Properties predicted by machine learning for materials that may not exist (not first-principles results):

ML-DFT-r2SCAN predicts that Ca2Sn2Ge2Te3Se3 [P-1, #2] has an electronic permittivity of 15.
ML-r2SCAN+rVV10 with HSE06 band edges predicts that monolayer PbI2 on a Pt (110) electrode (remark: this method failed a lab check) has an electron barrier of 0.7 eV.
ML-DFT-r2SCAN predicts that the lead strontium oxide Pb6Sr21O26 [Fm-3m, #225] has a shear modulus of 44 GPa.
ML-r2SCAN with HSE06 band edges gives Mg substituting for Cd in Suzuki-type Na6CdCl8 (remark: further charges may be stable) a transition level above valence band (0/-1) of 5.4 eV.
ML-DFT-r2SCAN predicts that a Ta3Sb/BAs (001) stack has an interface energy of 1.1 J/m².
ML-DFT-r2SCAN predicts that Mg and Sb on each other's sites in MgPdSb [F-43m] (charge: 0) has an energy to exchange two nearby atoms of 1.6 eV.
ML-DFT-r2SCAN predicts that the lanthanum nickel silicide LaNi6Si4 [P-6m2, #187] has an estimated band gap of 0.0 eV.
ML-r2SCAN on a learned potential's paths predicts that Be migration by the vacancy mechanism in Cs8Zn3BeTi4O16 [C2] (charge: 2, path: the easiest) has a migration barrier of 1.9 eV.
ML-r2SCAN+rVV10 gives tetragonal Hf3Ge (100) on cubic LaS (100), fit 2 (remark: this method failed a lab check) a work of separation of 1.8 J/m².
ML-r2SCAN and r2SCAN+rVV10 gives Be6Zn4Bi2Se12S [P-1, #2] an electronic permittivity of 7.2.
ML-DFT-r2SCAN predicts that a-Fe-B-Si (16 at.% B and 6 at.% Si, balance Fe) (remark: a learned potential made the glass; the modulus is about 15% above a fully relaxed glass's) has a Young's modulus of 169 GPa.
ML-r2SCAN with HSE06 band edges gives S on F's site in BaZnAsF [P4/nmm] (in the growth that favours it most) (remark: further charges may be stable) a formation energy with Fermi level in mid gap of 2.2 eV.
ML-DFT-r2SCAN predicts that melt-quenched amorphous boron silicon yttrium oxide (B0.78Si0.11Y0.11O1.555) (remark: a learned potential made the glass) has a static dielectric constant of 5.1.
ML-DFT-r2SCAN predicts that SrZr3N4 [P63/mmc] has a bulk modulus of 204 GPa.
ML-DD-RSH-CAM gives an O monovacancy in C12H9InO6 [Pmc2_1, #26] (remark: further charges may be stable) a transition level above valence band (+1/0) of 2.5 eV.
ML-DFT-HSE06 predicts that yttrium metaborate [P6_3/mmc, #194] has an electronic permittivity of 2.5.